Estimates from a network trained on simulations (not simulated directly):

| compound | functional | remark | average CN |
|---|---|---|---|
| amorphous Co58Al22Mo20 | ML-r2SCAN | a learned potential made the glass | 12.6 |